These calculated values have been blurred a little, so none is exact

SiO2 (P3221), migration of interstitial S, α-quartz, charge -2 by approximate r2SCAN → migration barrier (along [0 0 1]) 1.06 eV
4H-SiC, substitutional As on the Si site immediately neighbouring the C vacancy by approximate HSE06 → ε(+2/+1) referenced to the valence band edge 1 eV
h-BN (P63/mmc), B_N substitution paired with the nitrogen vacancy by approximate HSE06 (remark: B_N–v_N(-2) has rearranged away from the named sites; B_N–v_N(-3) has rearranged away from the named sites; B_N–v_N(-3) may not be converged; at or just beyond a band edge in HSE06) → (-2/-3) level measured from the valence band maximum 6.1 eV
silicon, nearest-neighbor pair of an extra, interstitial chlorine atom and arsenic at a silicon site by approximate HSE06 → binding energy associated with As_Si(+1) + Cl_i(0) + e⁻ → As_Si–Cl_i(0) 1.23 eV
hexagonal La2O3, nearest-neighbor pair of a F atom occupying an O site and substitutional Al on the La sublattice by approximate HSE06 (remark: a level of Al_La–F_O(-1) may be missing) → depth of the 0/-1 level below the CBM 0.38 eV
alpha-Al2O3 (R-3c), single C atom replacing O and N substituting for O side by side by approximate HSE06 → binding energy, neutral complex from neutral partners 2.1 eV
HfSiO4 (I41/amd), Y on Hf's site next to Y on Hf's site by approximate HSE06 → binding energy (Fermi level at the conduction band's bottom) -0.42 eV
CuAu-type InGaAs2, V_As defect paired with Zn at a site normally held by Ga at nearest-neighbour distance, an ordered alloy by approximate HSE06 → charge-neutral pair binding energy 1.25 eV
orthorhombic YF3, Au(i)^-1 by approximate HSE06 → activation energy for migration (in all three dimensions) 1.35 eV
zinc-blende InP, Se(P) diffusing via V(P) in charge state 0 by approximate r2SCAN → kinetic barrier to long-range diffusion (in all three dimensions) 1.78 eV
rutile TiO2, nearest-neighbour pair of Mg on the Ti sublattice and H at an interstitial site by approximate HSE06 (remark: sensitive to the host's soft mode; the host may rearrange around Mg_Ti–H_i(+2)) → fixed-charge binding energy for Mg_Ti(0) + H_i(+1) + h⁺ → Mg_Ti–H_i(+2) 0.45 eV
fluorite-type NiSi2, Au_Ni-V_Ni pair by approximate r2SCAN (remark: In r2SCAN the search met a form with two or more host atoms on other elements' sites, 3.1 eV under the path's top) → migration enthalpy (in all three dimensions) 3.68 eV
diamond (C), B_C-Be_C pair by approximate HSE06 → energy of the -1/-2 transition above the valence band top 3.87 eV
zinc-blende ZnSe (F-43m), nearest-neighbour pair of a vacancy left by a missing Zn atom and the Li_Zn substitutional defect by approximate HSE06 (remark: Li_Zn–v_Zn can rearrange into a lower defect) → transition level above valence band (0/-1) 0.62 eV
wurtzite GaN (P63mc), carbon in place of one gallium atom next to germanium at a gallium site by approximate HSE06 → binding energy (attraction positive) for C_Ga(+1) + Ge_Ga(+1) + e⁻ → C_Ga–Ge_Ga(+1) 0.6 eV
bixbyite In2O3 (Ia-3), Mo in place of one In atom paired with Zr on the In site by approximate HSE06 → binding energy, neutral complex from neutral partners -0.35 eV
ferroelectric orthorhombic HfO2, C on O's site next to C on O's site by approximate HSE06 (remark: a level of C_O–C_O may be missing) → charge transition level (+1/0) below the conduction band minimum 2.28 eV
HfZrO4 (Pc), Si in place of one Hf atom beside C in place of one O atom, an ordered alloy by approximate HSE06 → thermodynamic +1/-2 level above the valence band 3.91 eV
α-quartz GeO2 (P3121), Si_Ge-V_O pair by approximate HSE06 → pair binding energy for a Fermi level at the conduction band's bottom -0.91 eV
β-Ga2O3, Hf at a site normally held by Ga paired with the S-on-O substitution at nearest-neighbour distance by approximate HSE06 (remark: Hf_Ga–S_O(+5) may not be converged; the host may rearrange around Hf_Ga–S_O(+5); S_O(+4) may not be converged; the host may rearrange around S_O(+4)) → energy lowering upon pairing, Hf_Ga(+1) + S_O(+4) → Hf_Ga–S_O(+5) -1.56 eV
ZnS, P interstitial with charge -1, zinc-blende by approximate r2SCAN → migration energy (in all three dimensions) 0.62 eV
zircon-type ZrSiO4, complex of F at an O site and a missing Si atom by approximate HSE06 (remark: F_O–v_Si can rearrange into a lower defect; v_Si can rearrange into a lower defect) → complex binding energy for total charge -3 3.05 eV
bromellite (BeO), nearest-neighbor pair of B at a Be site and B substituting for Be by approximate HSE06 → complex binding energy for total charge 0 1.92 eV
rock-salt MgO, F substituting for O paired with a H interstitial by approximate HSE06 → binding energy with pair and constituents neutral 4.28 eV
monoclinic ZrO2, complex of a Ga atom occupying a Zr site and substitutional Hf on the Zr sublattice by approximate HSE06 (remark: the host may rearrange around Ga_Zr–Hf_Zr(+2); the host may rearrange around Ga_Zr(+2)) → binding energy (positive if they attract) (Ga_Zr(+2) + Hf_Zr(0) → Ga_Zr–Hf_Zr(+2)) -0.13 eV
germanium, 0 state of As on interstitial sites, unpaired electrons: 1 by approximate r2SCAN → migration barrier (in all three dimensions) 0.29 eV
bulk 2H-MoS2, O_S substitution next to a V_S vacancy by approximate HSE06 → binding energy of the complex formed via O_S(0) + v_S(-1) → O_S–v_S(-1) 0.08 eV
wurtzite AlN, first-neighbour pair formed by Ga on the Al sublattice and substitutional Li on the Al site by approximate HSE06 → transition level for +1/0 relative to the VBM 0.75 eV
bulk 2H-WS2, vacancy on the S sublattice and a vacancy on the W sublattice on neighbouring sites by approximate HSE06 → binding energy evaluated at the valence band's top 2.31 eV
orthorhombic Si2N2O, nearest-neighbour pair of the Al_Si substitutional defect and a single N vacancy by approximate HSE06 (remark: Al_Si–v_N(+2) can rearrange into a lower defect; Al_Si–v_N can rearrange into a lower defect) → ε(+2/0) above the valence band maximum 0.7 eV
cubic Y2O3 (Ia-3), interstitial O paired with interstitial O by approximate HSE06 → CBM-referenced depth of ε(+2/+1) 5.93 eV
cubic GaP, nearest-neighbor pair of the Ga vacancy and Te at a P site by approximate HSE06 (remark: v_Ga can rearrange into a lower defect) → stabilization energy of the pair in Te_P(+1) + v_Ga(-1) → Te_P–v_Ga(0) 1.14 eV